crystal & symmetry & case & theory & remark & result \\
\hline
Cu$_2$GaMn$_3$ & Imm2, #44 & (130) surface plane & ML-r2SCAN meta-GGA & - & surface formation energy 1.51 J/m2 \\
glassy La$_2$O$_3$-doped SnO$_2$ (17.6 mol% La$_2$O$_3$) & - & - & ML-r²SCAN+rVV10 & a learned potential made the glass & formation energy -2.31 eV atom⁻¹ \\
Zr$_2$Mo$_2$AsN$_2$ & P1, #1 & (011) surface plane & ML-r2SCAN meta-GGA & - & electron work function 3.58 eV \\
erbium antimonide (100) (Fm$\bar{3}$m)/boron subarsenide (01$\bar{1}$2) (R$\bar{3}$m) interface & - & - & ML-r²SCAN+rVV10 with HSE06 band edges & this method failed a lab check; 4f levels left out & electron barrier height 1.31 eV \\